Estimates, from a fitted model

# ML-estimated formation enthalpy [eV/atom]
Nb$_{0.99}$Al$_{3.01}$, -0.43
Ag1 Cl13 Te3, -0.64
HO4Re, -1.43
In1 Pd2 Y2, -0.88
Al1 Fe1 Te3, -0.36
Cl3 Mg8 Na3 O19 Zn2, -2.00
Zn$_{0.8}$Mn$_{0.2}$S, -1.03
Cu1 I4 Rb2, -1.13
Ge2 Sn3, 0.02
KCl$_{0.17}$Br$_{0.83}$, -2.07
Cd2 Eu1 (P6$_3$/mmc, #194), -0.37
Gd2F5, -4.15
Tm6Cu2SO13, -3.09
K2BaO2, -1.94
Al5 Li1 O8, -3.36
Cs2HfBr6, -1.98
Cs1 O6 V1 W1, -2.34
Mg7 Sn2, -0.18
La1 Mn10 Rh2, -0.19
B1 I1 O1, -1.44
SbF5, -2.26
Ag2 Se4 W1, -0.25
Ca1 O2 Zn1, -2.52
LiBrO3, -0.74